Approximate values from a learned model for possibly hypothetical materials

an YPt2 contact to InAlAs2(001) was studied in ML-r2SCAN meta-GGA, where its interface energy equals 0.37 J/m².

Within an ML model of the study of adsorption in HSE06 (starting from r2SCAN's structures), the (20-1) surface of Ti2BiTm4 [C2/m] is found to have an adsorption energy of O by HSE06 of -3.47 eV.

Within ML-r2SCAN+rVV10 with HSE06 band edges, HfC(100) [Fm-3m] deposited on In6S7(001) [P2_1/m] (remark: this method failed a lab check) is found to have an electron barrier of 0.23 eV.

The (010) surface of Li3CaH5 [Immm] was studied in ML-r2SCAN+rVV10, where its ionization energy equals 5.05 eV.

Within ML-r2SCAN+rVV10, BL TaTiTe2 (remark: this method failed a lab check) is found to have a work of separation of 0.427 J/m².

Rb3Sn8O8N4 [P2_1/m, no. 11] was studied in ML-r2SCAN meta-GGA, where its shear modulus equals 23.0 GPa.

Within ML-r2SCAN+rVV10 with HSE06 band edges, ML α-In2Se3 (octahedral In down) on a PtTe electrode (remark: this method failed a lab check) is found to have an electron barrier of -0.22 eV.

Y4BTe3 [P2/c, no. 13] was studied in ML-r2SCAN+rVV10, where its formation energy equals -1.31 eV per atom.

a-Si0.47Al0.32Mg0.21O1.63 was studied in ML-r2SCAN meta-GGA (remark: a learned potential made the glass), where its formation energy equals -2.98 eV/atom.

the amorphous Al2O3/largely disordered TiZr interface was studied in ML-r2SCAN meta-GGA (remark: a learned potential made the glass), where its unrelaxed work of separation equals 4.36 J/m².

a Rh2Sn contact to Si(001) was studied in ML-r2SCAN meta-GGA, where its interface energy equals -0.77 J/m².

Within ML-r2SCAN meta-GGA, intermetallic Zr2Fe3Ir3Pt4 [P-3, no. 147] is found to have a bulk modulus of 227 GPa.

Within ML-r2SCAN+rVV10 with HSE06 band edges, a film of BaTiO3(100) [Amm2] on LaN(100) [Fm-3m] is found to have a valence offset (film less substrate) of -1.85 eV.

amorphous silicon hafnium titanium oxynitride (Si0.8Hf0.11Ti0.09O0.8N0.8) was studied in ML-r2SCAN meta-GGA (remark: a learned potential made the glass), where its static dielectric constant equals 8.8.

strontium rhodium fluoride (Sr2RhF7) [Immm, no. 71] was studied in ML-HSE06 hybrid DFT, where its predicted band gap equals 3.78 eV.

LaZn2Sn2 [I4/mmm] was studied in ML-r2SCAN meta-GGA, where its phonon-limited resistivity at 300 K equals 30.0 μΩ cm.